Estimates, from a fitted model

ML-estimated C12 [gigapascals]:
titanium ruthenium carbide Ti₀.₄Ru₀.₆C₀.₉₇: 198
potassium rubidium fluoride KRbF₂: 15.0
strontium magnesium gold fluoride Sr₃Mg₂Au₄F₂₂: 22.2
Ni0.41Ga0.59: 94
Ni0.85Rh0.15: 165
intermetallic Ru₀.₉Mn₀.₁: 154
aluminum selenide AlSe: 28.4
Sn₃Ni₄InZr₅Ce: 76
strontium magnesium manganese fluoride Sr₂Mg₃Mn₂F₁₈: 38.0
Sr2Ti7O16: 112
intermetallic K₄Hg₂₃: 20.0
iron antimonide Fe₃Sb: 87
lutetium selenide Lu₂Se₃: 28.5
KGaS2: 23.0
rubidium beryllium fluoride RbBeF₃: 14.6
KMn3.1752B2.4948: 37.7